| compound | space group | theory | result |
|---|---|---|---|
| Mg2Pt2CuSi | Ibam | ML-r²SCAN | perceptual lightness L* 84.9 |
| CdGa4Sb2O12 | I4/m | ML-r2SCAN with spin–orbit coupling | conduction-band spin splitting Δ_c 0.0 meV |